{"formula": "orthorhombic Pd₃S(110)/rhombohedral Th₃N₄(0001) contact", "xc": "ML-r2SCAN+rVV10 with HSE06 band edges", "remark": "this method failed a lab check", "Φ_Bn [eV]": 1.43}
{"formula": "Ta₂ZrPd(1 1 0) slab", "sg": "Fm-3m", "xc": "ML-RPBE", "nitrogen adsorption energy calculated with the RPBE functional [eV]": -2.63}
{"formula": "Ir", "sg": "Fm-3m", "case": "Nb in dilute solid solution", "xc": "ML-r2SCAN", "impurity solution energy relative to its pure element [eV]": -2.17}
{"formula": "Sr₂VPdO₆", "sg": "P-1", "xc": "ML-r2SCAN+U", "hole eff. mass [m0]": 2.24}
{"formula": "Hf₂N₂S", "sg": "Immm", "case": "O-for-S substitution (O_S), under the most favorable growth conditions for the defect", "xc": "ML-r2SCAN with HSE06 band edges", "remark": "further charges may be stable", "defect formation energy E^f for a mid-gap Fermi level [eV]": 1.57}
{"formula": "NiCo₂Ir₆", "sg": "C2/m", "xc": "ML-HSE06", "predicted VBM–CBM gap [eV]": 0.00}
{"formula": "Li₂YPd₂", "sg": "P4/mmm", "xc": "ML-r2SCAN", "compression modulus [GPa]": 62}
{"formula": "Nb2Se3 on 3C-SiC(001)", "xc": "ML-r2SCAN", "specific interfacial energy [J m⁻²]": 1.84}
{"formula": "ZrO₂ with an OsRu overlayer, interfacial oxygen 7 nm⁻²", "xc": "ML-r2SCAN", "remark": "a learned potential made the glass; this method failed a lab check", "effective gate work function φ_m,eff [eV]": 5.38}
{"formula": "Sc₂Cr₃O₁₂", "sg": "P2₁/c", "xc": "ML-r2SCAN+U", "conduction-band effective mass [m0]": 3.2}
{"formula": "Sr₃Au₄Ga₂", "sg": "C2/m", "xc": "ML-r2SCAN", "shear modulus G [GPa]": 18.5}
{"formula": "Ba₃GdHoTe₂O₁₂(1 1 0) slab", "sg": "P-1", "xc": "an ML model of the study of adsorption in HSE06+D4 (starting from r2SCAN's structures)", "ΔE_ads of H (HSE06-D4) [eV]": -1.00}